ML estimates for possibly hypothetical materials (not first-principles results)

CoAl (110) in contact with rutile-structured SiO$_2$ (110) / ML-r2SCAN+rVV10 (remark: this method failed a lab check) / interface separation energy 1.11 J m⁻²
Ti (0001) in contact with rutile-structured TiO$_2$ (110) / ML-r2SCAN+rVV10 (remark: this method failed a lab check) / interface separation energy 3.63 J m⁻²
Os (0001) in contact with SrO (110) / ML-r2SCAN+rVV10 (remark: this method failed a lab check) / interface separation energy 1.42 J m⁻²
Os(0001) on TiO2(101) (rutile structure) / ML-r2SCAN+rVV10 (remark: this method failed a lab check) / interface separation energy 1.67 J m⁻²
CuPd (110) in contact with AlN (11−20) / ML-r2SCAN+rVV10 (remark: this method failed a lab check) / interface separation energy 2.12 J m⁻²
Cd (0001) in contact with baddeleyite-structured ZrO$_2$ (001) / ML-r2SCAN+rVV10 (remark: this method failed a lab check) / interface separation energy 0.56 J m⁻²
CuAu(101) on B-ended ScB2(11−21) (aluminium diboride structure) / ML-r2SCAN+rVV10 (remark: this method failed a lab check) / interface separation energy 3.03 J m⁻²
CuZn(110) on Pd-ended PdCoO2(0001) (delafossite structure) / ML-r2SCAN+rVV10 (remark: this method failed a lab check) / interface separation energy 4.42 J m⁻²
Tl (0001) in contact with Li$_2$O (111) / ML-r2SCAN+rVV10 (remark: this method failed a lab check) / interface separation energy 0.38 J m⁻²
Fe (110) in contact with InTaO$_4$ (010) / ML-r2SCAN+rVV10 (remark: this method failed a lab check) / interface separation energy 1.98 J m⁻²
Cr(110) on Sn-ended CaSnO3(010) (orthorhombic perovskite structure) / ML-r2SCAN+rVV10 (remark: this method failed a lab check) / interface separation energy 3.23 J m⁻²
Ca(001) on SiO2(0001) (quartz structure) / ML-r2SCAN+rVV10 (remark: this method failed a lab check) / interface separation energy 0.19 J m⁻²